Estimated by a model fitted to DFT

formula	symmetry	case	functional	remark	result
o-HfO2	Pca21	Sr on Hf's site next to interstitial Li	ML-HSE06	shallow levels aren't counted	+1/-1 thermodynamic level below the CBM 5 eV
Si	Fd-3m	migration of interstitial antimony, diamond-cubic, charge +3	surrogate HSE06	-	rate-limiting migration barrier 1.54 eV